Output of a DFT surrogate for materials that may not exist.

ML-r2SCAN+rVV10 run on Ba4 Cs3 Pa2 Rb3 Se12 [C2/m] finished: hole mass = 3.6 m_e
ML-hybrid DFT (HSE06) run on SrSi2O5 [Pnma], (210) surface, from the bulk band edges finished: ionization energy = 8.46 eV
ML-DFT (r2SCAN) run on LaPt2Au3 [P6/mmm] finished: bulk modulus = 150 GPa
ML-r2SCAN+rVV10 run on Cs6 Se1 Te2 [Immm] finished: shear modulus = 4.61 GPa
ML-DFT (r2SCAN) run on amorphous Ni65P20B15 (remark: a learned potential made the glass; the modulus is about 15% above a fully relaxed glass's) finished: Young's modulus = 133 GPa
ML-r2SCANh run on Al3 Lu2 O9 P1 [P1] finished: energy of formation = -3.24 eV/atom
ML-r2SCAN+rVV10 with HSE06 band edges run on SrO-terminated SrTiO3(001) with an Ag(001) overlayer finished: electron barrier = 1.35 eV
ML-DFT (r2SCAN) run on Ca8La2PPd7 [C2/m] finished: estimated band gap = 0.00 eV
ML-DFT (r2SCAN) run on Cd6 N1 Ti2 [Amm2] finished: energy of formation = -0.38 eV/atom
ML-DFT (r2SCAN) run on Ca1 Ru10 Ta12 Ti1 [Immm] finished: bulk modulus = 224 GPa
ML-DFT (r2SCAN) run on Ge1 K1 Lu1 S3 [P2_1/m] finished: electronic permittivity = 5.72
ML-r2SCAN+rVV10 run on amorphous Bi2O3-Nb2O5 (44 mol% Nb2O5, balance Bi2O3) (remark: a learned potential made the glass) finished: formation energy = -2.16 eV/atom
ML-DFT (r2SCAN) run on amorphous Ge14S14Te72 (remark: a learned potential made the glass) finished: static dielectric constant = 26.8
ML-DFT (r2SCAN) run on Hf2Ni/O-terminated diamond(100) metal-semiconductor junction finished: interface energy = -5.82 J/m²
ML-r2SCAN+rVV10 run on F-43m BeTe(110) on Fd-3m Si(110), fit 2 (remark: this method failed a lab check) finished: work of separation = 1.81 J/m²
ML-hybrid DFT (HSE06) run on F1 K1 O10 Si4 Sr2(021) slab [Cmce], from the bulk band edges finished: ionization energy = 7.47 eV
ML-DFT (r2SCAN) run on ReY–a-HfO2 interface (remark: a learned potential made the glass) finished: unrelaxed work of separation = 3.28 J/m²
ML-r2SCAN+rVV10 run on amorphous ZnO-SnO2-GeO2 (42 mol% SnO2 and 16 mol% GeO2, balance ZnO) (remark: a learned potential made the glass) finished: Young's modulus = 107 GPa
ML-DFT (r2SCAN) run on Ti2Cr14Ga7SiC4 [Fmm2] finished: phonon-limited resistivity at 300 K = 101 μΩ cm
ML-r2SCAN+rVV10 with HSE06 band edges run on K3AlSe3 [P21/c], K vacancy (remark: further charges may be stable) finished: transition level above valence band (0/-1) = 0.96 eV
ML-DFT (r2SCAN) run on Ga7 N8 Y1 [Cm] finished: hole mass = 2.34 m_e
ML-r2SCAN+rVV10 run on Cs1 Li1 Na1 Pt2 Rb1 Sn4 [Cmcm] finished: bulk modulus = 24.1 GPa
an ML model of a learned potential run on amorphous SrO-SiO2-Y2O3 (20.8 mol% SiO2 and 9.3 mol% Y2O3, balance SrO) finished: density = 4.23 g/cm³
ML-r2SCAN+rVV10 run on ZnSi2Sn2Pd12 [R-3m] finished: estimated band gap = 0.00 eV